crystal; symmetry; functional; result
Al2 I8 Mn1; C2/m; ML-r²SCAN+U shifted to the HSE06 gap; νd 19.8
YPd2Ga3; P6/mmm; ML-r2SCAN meta-GGA; universal anisotropy index A^U 0.054